According to ML-r2SCAN with HSE06's shift, glassy YHfON (28.1 at.% Y, 10.4 at.% Hf, 58.4 at.% O and 3.1 at.% N) (remark: a learned potential made the glass; this method failed a lab check) has an estimated Tauc gap of 4.43 eV.
According to ML-r2SCAN+rVV10, Rh(111) on MoB2(01−12) (remark: this method failed a lab check) has a work of separation of 4.33 J/m².
At the ML-r2SCAN with HSE06 band edges level, a Li interstitial in Li1 N4 Si3 [#60] (remark: further charges may be stable) shows a transition level above valence band (+1/0) of 4.50 eV.
At the ML-r2SCAN+rVV10 with HSE06 band edges level, Sb(0001) on Cu2O(111) shows an electron barrier of 1.01 eV.
At the ML-r2SCAN meta-GGA level, Ga6 Ge2 Mg3 P16 Si5 [#166] shows a bulk modulus of 80 GPa.
At the ML-r2SCAN+rVV10 level, bilayer CrCu2Se4 (remark: this method failed a lab check) shows a work of separation of 0.354 J/m².
At the ML-r2SCAN+D4 level, S2O5 [P21/c] shows a static dielectric constant of 5.27.
At the ML model of the study of adsorption in HSE06 (starting from r2SCAN+rVV10's structures) level, the (11-1) surface of Au1 Ba5 Pd1 [#15] shows an adsorption energy of O by HSE06 of -2.25 eV.
At the ML-r2SCAN meta-GGA level, amorphous Hf65Si14Y12Te9 oxide (remark: a learned potential made the glass) shows a static dielectric constant of 16.1.
At the ML-r2SCAN+rVV10 with HSE06 band edges level, 1L-GeS on a Nb2CS2 electrode (remark: this method failed a lab check) shows an electron barrier of 2.15 eV.
At the ML-r2SCAN with HSE06's shift level, glassy Si-Hf-O (cation ratio Si:Hf = 77:23) (remark: a learned potential made the glass; this method failed a lab check) shows an estimated Tauc gap of 6.37 eV.
At the ML-r2SCAN meta-GGA level, Au2 Nb1 [#191] shows an estimated band gap of 0.00 eV.
At the ML-r2SCAN meta-GGA level, Al2 S7 Sn2 [#15] shows a shear modulus of 15.5 GPa.
According to ML-r2SCAN meta-GGA, Ba2PbO2S2 [Imm2] (at 300 K) has an isotopically pure lattice thermal conductivity of 2.41 W/(m K).
At the ML-r2SCAN with hybrid band edges level, GaN with an a-Ta0.6La0.4O2.1 overlayer (remark: a learned potential made the glass; this method failed a lab check) shows an electron barrier of 1.69 eV.
At the ML-HSE06 hybrid DFT level, MgSc2HfS6 [R3] shows an estimated band gap of 2.71 eV.
At the ML-r2SCAN meta-GGA level, the (010) surface of ZnAl2TiN4 [Pmn21] shows a surface energy of 1.80 J/m2.
At the ML-r2SCAN+rVV10 level, Re(0001) on NaCl(110) (remark: this method failed a lab check) shows a work of separation of 0.60 J/m².
At the ML-r2SCAN, quasi-harmonic to first order level, Hg1 Ni2 Os1 Pd5 V2 [#216] shows a mean linear thermal expansion at 300 K by r2SCAN of 12.1 10⁻⁶/K.
According to ML-r2SCAN+rVV10, Al2 Ba1 Se4 [#66] (remark: without LO-TO splitting) has a highest zone-center phonon frequency of 432 cm-1.
According to ML-r2SCAN+rVV10, ZnO(0001)A [P63mc] covered by TaS2(0001) [P63/mmc] (remark: this method failed a lab check) has a work of separation of 1.06 J/m².
At the ML-r2SCAN+U level, Co1 F29 Fe14 O8 P1 Rh1 [#2] shows a hole mass of 16.4 m_e.
At the ML-r2SCAN meta-GGA level, Fe1 Ga1 La5 Sn1 [#156] shows a bulk modulus of 40.9 GPa.
At the ML-HSE06 hybrid DFT level, Cs4Na8Fe3Se9 [P-1] shows an electronic permittivity of 4.09.
At the ML-r2SCAN meta-GGA level, B1 Hg2 Rb1 Se4 [#31] shows a static dielectric constant of 15.2.
At the ML-r2SCAN meta-GGA level, Si5O(SbO4)6 [R-3] (remark: without LO-TO splitting) shows a highest zone-center phonon frequency of 1129 cm-1.
At the ML-r2SCAN+rVV10 and HSE06 level, Mg4 Mn1 S4 Se1 [#82] shows an electronic permittivity of 4.02.
At the ML-r2SCAN+rVV10 with HSE06 band edges level, a Nb2O5(100) [C2/c]/CrN(100) [Fm-3m] stack shows a valence offset (film less substrate) of -2.66 eV.
According to ML-r2SCAN with hybrid band edges, 4H-SiC with an a-Si0.9Ba0.1O1.9 overlayer (remark: a learned potential made the glass; this method failed a lab check) has an electron barrier of 2.67 eV.
At the ML-r2SCAN meta-GGA level, Ge1 La1 [#62] shows a plasma frequency of 2.74 eV.
At the ML-r2SCAN+rVV10 level, glassy Se-Te-Zn-In (24 at.% Te, 9 at.% Zn and 6 at.% In, balance Se) (remark: a learned potential made the glass) shows a density of 5.00 g/cm³.
According to ML-r2SCAN+rVV10, glassy tin aluminum gallium oxide (Al/(Sn+Al+Ga) = 0.35, Ga/(Sn+Al+Ga) = 0.09) (remark: a learned potential made the glass) has a density of 5.58 g/cm³.